amorphous Ta-Zr-Ti-O (cation ratio Ta:Zr:Ti = 61:28:11) by ML-r2SCAN meta-GGA (remark: a learned potential made the glass) => static relative permittivity 20.6
Ba(110) on CaMoO4(001) (scheelite structure) by ML-r2SCAN+rVV10 (remark: this method failed a lab check) => work of interfacial separation per unit area 1.20 J m-2
Ti(Mo) alloy at 450 K by ML-r2SCAN meta-GGA => Gibbs energy of GB segregation -0.40 eV
AgPtSe$_2$ in C2/m by ML-r2SCAN+rVV10 => bulk modulus B$_0$ 69 GPa
Na$_4$Y$_7$AlO$_4$F$_{20}$ in Cm by ML-HSEsol => predicted band gap 6.85 eV
monolayer h-BN on Sb(0001) by ML-r2SCAN+rVV10 => work of adhesion W$_{adh}$ for rigid separation 0.23 J m-2
Np$_8$VSb$_2$P$_4$Se$_4$ in Pmmm by ML-r2SCAN+rVV10 => unscreened plasma frequency 1.41 eV
PdZr in contact with a-HfO$_2$ by ML-r2SCAN meta-GGA (remark: a learned potential made the glass) => work of adhesion W$_{ad}$ for rigid separation 3.15 J m-2
two-layer Hf$_2$CTe$_2$ slab by ML-r2SCAN+rVV10 (remark: this method failed a lab check) => separation work 0.364 J m-2
amorphous Co85B7Mo8 by ML-r2SCAN meta-GGA (remark: a learned potential made the glass) => gravimetric density 8.91 g cm⁻³
BaSrAuSb in P4/nmm by ML-r2SCAN meta-GGA (remark: without LO-TO splitting) => top zone-centre optical mode 120 cm^-1
Cs$_8$Zr$_3$Ti$_{11}$GeTaPO$_{35}$ in P1 by ML-r2SCAN meta-GGA => predicted band gap 2.66 eV